Surrogate-model predictions

## wurtzite AlN, complex of the Fe_Al substitutional defect and the V_Al defect at nearest-neighbour separation
surrogate HSE06 results
equilibrium binding energy at mid-gap: 0.4 eV